Output of a DFT surrogate:

With ML-r2SCAN+rVV10 with HSE06 band edges, we obtain for the monolayer MoSSe (S side down)/Td-MoTe$_{2}$ interface (remark: this method failed a lab check) an electron barrier of 0.42 eV. With ML-r2SCAN+rVV10 with HSE06 band edges, we obtain for the monolayer SnSe/Fe (110) interface (remark: this method failed a lab check) an electron barrier of 0.76 eV. With ML-r2SCAN+rVV10 with HSE06 band edges, we obtain for monolayer GaSe on NiAl(110) (remark: this method failed a lab check) an electron barrier of 1.03 eV. With ML-r2SCAN+rVV10 with HSE06 band edges, we obtain for monolayer BiOBr on Cu3Au(111) (remark: this method failed a lab check) an electron barrier of -0.33 eV. Calculations on the monolayer ZrS$_{2}$/TiTe$_{2}$ interface with ML-r2SCAN+rVV10 with HSE06 band edges (remark: this method failed a lab check) yield an electron barrier of 0.28 eV. With ML-r2SCAN+rVV10 with HSE06 band edges, we obtain for monolayer HfS2 on CoSi2(111) (remark: this method failed a lab check) an electron barrier of 0.37 eV. Calculations on the monolayer arsenene/V (110) interface with ML-r2SCAN+rVV10 with HSE06 band edges (remark: this method failed a lab check) yield an electron barrier of 0.92 eV. With ML-r2SCAN+rVV10 with HSE06 band edges, we obtain for monolayer arsenene on NiSi2(111) (remark: this method failed a lab check) an electron barrier of 0.75 eV. Calculations on the monolayer BiOI/Sn (100) interface with ML-r2SCAN+rVV10 with HSE06 band edges (remark: this method failed a lab check) yield an electron barrier of -0.34 eV. With ML-r2SCAN+rVV10 with HSE06 band edges, we obtain for the monolayer SnSe$_{2}$/TiS$_{2}$ interface (remark: this method failed a lab check) an electron barrier of 0.75 eV. With ML-r2SCAN+rVV10 with HSE06 band edges, we obtain for the monolayer antimonene/Au (110) interface (remark: this method failed a lab check) an electron barrier of 0.73 eV. With ML-r2SCAN+rVV10 with HSE06 band edges, we obtain for the monolayer PtTe$_{2}$/NbC (100) interface (remark: this method failed a lab check) an electron barrier of 0.50 eV.